Compound  Space group  Functional  Predicted VBM–CBM gap [eV]
BaC$_{2}$P$_{2}$  R$\bar{3}$m, No. 166  ML-HSE06 with spin-orbit coupling  0.50
C20H36O6NiF2  P-1  ML-HSE06  4.52
SrTe3Pb2  P-1  ML-DD-r2SCANH with spin-orbit coupling  1.38
AsF$_{24}$Ga$_{4}$Mg$_{4}$ORb$_{3}$  Cm, No. 8  ML-HSE06  5.64
N$_{4}$NbTaY$_{2}$  P$\bar{6}$m2, No. 187  ML-HSE06  0.04
RbCaBrCl2  P4mm  ML-HSE06  6.05
AgIrO$_{4}$  P$\bar{1}$, No. 2  ML-HSE06  0.40
Rb2TlRhF6  Fm-3m  ML-HSE06  4.14